TaSe2/1L MoTe2 junction by ML-r2SCAN+rVV10 with HSE06 band edges (remark: this method failed a lab check) → electron barrier height 1.4 eV
Pb(100)/1L PtTe2 junction by ML-r2SCAN+rVV10 with HSE06 band edges (remark: this method failed a lab check) → electron barrier height 0.7 eV
HfSiS/1L ZrS2 junction by ML-r2SCAN+rVV10 with HSE06 band edges (remark: this method failed a lab check) → electron barrier height 0.3 eV
RuAl(110)/1L MoTe2 junction by ML-r2SCAN+rVV10 with HSE06 band edges (remark: this method failed a lab check) → electron barrier height 0.7 eV
monolayer GaS on Pt(111) by ML-r2SCAN+rVV10 with HSE06 band edges (remark: this method failed a lab check) → electron barrier height 1.1 eV
NbC(100)/1L HfSe2 junction by ML-r2SCAN+rVV10 with HSE06 band edges (remark: this method failed a lab check) → electron barrier height 0.2 eV
monolayer antimonene on AuIn2(111) by ML-r2SCAN+rVV10 with HSE06 band edges (remark: this method failed a lab check) → electron barrier height 0.7 eV
monolayer HfS2 on ZrSiSe by ML-r2SCAN+rVV10 with HSE06 band edges (remark: this method failed a lab check) → electron barrier height 0.3 eV
monolayer PtTe2 on ZrN(100) by ML-r2SCAN+rVV10 with HSE06 band edges (remark: this method failed a lab check) → electron barrier height 0.6 eV
Ga(010)/1L α-In2Se3 (octahedral In down) junction by ML-r2SCAN+rVV10 with HSE06 band edges (remark: this method failed a lab check) → electron barrier height -0.3 eV
Ta2Se/1L α-In2Se3 (tetrahedral In down) junction by ML-r2SCAN+rVV10 with HSE06 band edges (remark: this method failed a lab check) → electron barrier height 0.1 eV
monolayer InSe on Pb(100) by ML-r2SCAN+rVV10 with HSE06 band edges (remark: this method failed a lab check) → electron barrier height 0.1 eV
Zn(10-10)/1L PtSe2 junction by ML-r2SCAN+rVV10 with HSE06 band edges (remark: this method failed a lab check) → electron barrier height 0.7 eV
HfSiS/1L PbI2 junction by ML-r2SCAN+rVV10 with HSE06 band edges (remark: this method failed a lab check) → electron barrier height 0.5 eV
ZrN(100)/1L Sb2Te3 junction by ML-r2SCAN+rVV10 with HSE06 band edges (remark: this method failed a lab check) → electron barrier height -0.4 eV
NiAl(110)/1L GeS junction by ML-r2SCAN+rVV10 with HSE06 band edges (remark: this method failed a lab check) → electron barrier height 1.1 eV
Cu(110)/1L SnS2 junction by ML-r2SCAN+rVV10 with HSE06 band edges (remark: this method failed a lab check) → electron barrier height 0.6 eV
monolayer SnO on PtTe by ML-r2SCAN+rVV10 with HSE06 band edges (remark: this method failed a lab check) → electron barrier height 2.4 eV
monolayer PtSe2 on Fe(110) by ML-r2SCAN+rVV10 with HSE06 band edges (remark: this method failed a lab check) → electron barrier height 1.1 eV
NiSi2(111)/1L α-In2Se3 (octahedral In down) junction by ML-r2SCAN+rVV10 with HSE06 band edges (remark: this method failed a lab check) → electron barrier height -0.4 eV
NiSi2(110)/1L MoSe2 junction by ML-r2SCAN+rVV10 with HSE06 band edges (remark: this method failed a lab check) → electron barrier height 1.0 eV
CuZn(110)/1L Bi2Te3 junction by ML-r2SCAN+rVV10 with HSE06 band edges (remark: this method failed a lab check) → electron barrier height -0.8 eV
monolayer Bi2Se3 on Sb(01-12) by ML-r2SCAN+rVV10 with HSE06 band edges (remark: this method failed a lab check) → electron barrier height -0.7 eV
CoSi2(110)/1L InSe junction by ML-r2SCAN+rVV10 with HSE06 band edges (remark: this method failed a lab check) → electron barrier height 0.5 eV